Calculated results with some random noise added

HZO (Pc), Si–N defect pair (Si_Hf–N_O), alloy with ordered site occupancy by approximate HSE06 hybrid DFT → trap level E_t − E_v (3+/2+) 1.43 eV
monoclinic hafnium dioxide, substitutional Ca impurity at the Hf site by approximate HSE06 hybrid DFT (remark: the host may rearrange around Ca_Hf(0)) → trap level E_t − E_v (0/2-) 1.07 eV
zinc-blende gallium(III) arsenide, Zn–As defect pair (Zn_Ga–As_Ga) by approximate HSE06 hybrid DFT → trap level E_t − E_v (+/0) 1.51 eV
diamond-cubic germanium, Al–Al defect pair (Al_Ge–Al_Ge) by approximate HSE06 hybrid DFT → trap level E_t − E_v (-/2-) 0.14 eV